Estimates for ideal, clean interfaces

Fm-3m Co₂MnSi(110) grown on Fm-3m K₂SnCl₆(110) by estimated r2SCAN+rVV10 (remark: this method failed a lab check: work of separation) -> work of separation 1.09 J/m2
Pm-3m TbHg(100) grown on Pnma SrRuO₃(010) by estimated r2SCAN+rVV10 -> work of separation 5.06 J/m2
Sr(001) on top of BaF₂(111) (fluorite type) by estimated r2SCAN+rVV10 (remark: this method failed a lab check: a work of adhesion's change between two substrates) -> work of separation 0.5 J/m2
Cmcm Hf3AlN(001) on Fm-3m ScS(100) by estimated r2SCAN+rVV10 -> work of separation 1.47 J/m2
Cmcm YGe(010) on Cmc21 Rb2S3(110) by estimated r2SCAN+rVV10 (remark: this method failed a lab check: work of separation) -> work of separation 1.24 J/m2
Cmcm CaTi2O4(010) on R-3 Y6WO12(01-12) by estimated r2SCAN+rVV10 (remark: this method failed a lab check: work of separation) -> work of separation 1.91 J/m2
Fm-3m NiSi₂(110) grown on Pm-3m CoAl(110) by estimated r2SCAN+rVV10 -> work of separation 4.35 J/m2
P6₃/mmc V₂AlC(0001) grown on Fm-3m Ir(110) by estimated r2SCAN+rVV10 -> work of separation 6.21 J/m2
P4₂/n Hf₃Ge(100) grown on Im-3m Li(100) by estimated r2SCAN+rVV10 -> work of separation 1.9 J/m2
I222 Ag₂BaSnS₄(100) grown on P-3m1 BaMg₂Bi₂(0001) by estimated r2SCAN+rVV10 -> work of separation 0.59 J/m2
Fd-3m YRh2(100) on I4/mmm Sr4P2O(001) by estimated r2SCAN+rVV10 (remark: this method failed a lab check: work of separation) -> work of separation 1.84 J/m2
P-62m Pd₂Si(11-21) grown on Pmn2₁ WTe₂(001) by estimated r2SCAN+rVV10 -> work of separation 0.82 J/m2
Os(0001) on top of Si-terminated Mo₃Si(110) (A15 type) by estimated r2SCAN+rVV10 (remark: this method has passed no lab check, and failed one on pairs that react) -> work of separation 5.07 J/m2
Fm-3m CoSi₂(111) grown on I4/mmm Tb₂O₂Te(101) by estimated r2SCAN+rVV10 (remark: this method failed a lab check: work of separation) -> work of separation 1.34 J/m2
Cmcm SrSn(111) grown on P6/mmm YSi₂(10-11) by estimated r2SCAN+rVV10 -> work of separation 1.16 J/m2
I4/mmm Na₂HgO₂(001) grown on Pn-3m SiC₂N₄(100) by estimated r2SCAN+rVV10 -> work of separation 0.34 J/m2
P-6m2 WN(0001) grown on F-43m AlSb(110) by estimated r2SCAN+rVV10 (remark: this method failed a lab check: work of separation) -> work of separation 2.82 J/m2
Cmcm HfSi₂(001) grown on Pnma PtGe(001) by estimated r2SCAN+rVV10 -> work of separation 2.22 J/m2
Fm-3m Co₂MnSi(111) grown on I4/mcm Ta₅Ge₃(110) by estimated r2SCAN+rVV10 -> work of separation 4.63 J/m2
P-3m1 BaMg2Sb2(0001) on Fm-3m LiI(100) by estimated r2SCAN+rVV10 -> work of separation 0.44 J/m2
TiN(001) on top of OsB₂(110) (ruthenium diboride type) by estimated r2SCAN+rVV10 (remark: this method has passed no lab check, and failed one on pairs that react) -> work of separation 2.07 J/m2
P6₃/mmc Mo₂GaC(0001) grown on P6/mmm YGa₂(0001) by estimated r2SCAN+rVV10 -> work of separation 3.73 J/m2
P6/mmm ZrB₂(0001) grown on P4/mmm CoPt(001) by estimated r2SCAN+rVV10 -> work of separation 5.58 J/m2
Cmcm HfGe₂(001) grown on Cmcm NiB(110) by estimated r2SCAN+rVV10 -> work of separation 2.89 J/m2
Fm-3m NaI(100) grown on R-3m SrNiF₆(11-20) by estimated r2SCAN+rVV10 -> work of separation 0.73 J/m2
Fm-3m Pt(110) grown on I-43d Cu₁₅Si₄(110) by estimated r2SCAN+rVV10 -> work of separation 4.39 J/m2
P4₁2₁2 SiO₂(001) grown on Pm-3m Ca₃SnO(100) by estimated r2SCAN+rVV10 -> work of separation 2.6 J/m2
Cmmm CdUO4(010) on F-43m AgI(110) by estimated r2SCAN+rVV10 -> work of separation 0.42 J/m2
P4/nmm LaCuOS(101) grown on Pnma PbCl₂(101) by estimated r2SCAN+rVV10 -> work of separation 0.75 J/m2
Fm-3m Rh(110) on Pnma CuSbS2(001) by estimated r2SCAN+rVV10 (remark: this method failed a lab check: work of separation) -> work of separation 2.64 J/m2
Pnma Cr3C(010) on P-31m PbSb2O6(11-20) by estimated r2SCAN+rVV10 (remark: this method failed a lab check: work of separation) -> work of separation 4.15 J/m2
I4/m Nb₅Te₄(110) grown on P6₃/mmc Re(10-10) by estimated r2SCAN+rVV10 -> work of separation 2.19 J/m2